Values estimated by a neural network for possibly hypothetical materials

Formula & Space group & Case & Theory & Remark & Result \\
\hline
amorphous Al2O3-Nb2O5-ZrO2-La2O3 (26.1 mol% ZrO2, 13.9 mol% Nb2O5 and 4.3 mol% La2O3, balance Al2O3) & - & - & ML-r2SCAN with HSE06's shift & a learned potential made the glass; this method failed a lab check & estimated Tauc gap 4.6 eV \\
amorphous ZrO2-HfO2-La2O3 (28.9 mol% HfO2 and 11.1 mol% La2O3, balance ZrO2) & - & - & ML-r2SCAN+rVV10 & a learned potential made the glass & gravimetric density 6.7 g/cc \\
Cd2GeTe2Se & R3m & Va_Te & ML-HSE06 & further charges may be stable & (0/-1) thermodynamic transition level above the valence band edge 1.0 eV \\
HfTe2 contact to 1L-HfS2 & - & - & ML-r2SCAN+rVV10 with HSE06 band edges & this method failed a lab check & n-type barrier height 0.3 eV \\
SnGa5La3O14 & P321 & - & ML-HSE06 & - & ε_inf 3.6 \\
Pnma CoB(110) on P3121 SrMgO2(01-12) & - & - & ML-r2SCAN+rVV10 with HSE06 band edges & this method failed a lab check & n-type barrier height 1.9 eV \\
interface of AlP0.125As0.875 with CdTe0.25S0.75, strained to In0.375Al0.625As (001) & - & - & ML-HSE06 + SOC & this method failed a lab check & CBO (CdS0.75Te0.25 − AlAs0.875P0.125) -0.7 eV \\
Ga6CaGe2(010) slab & Cmcm & - & ML-r2SCAN & - & electron work function 4.3 eV \\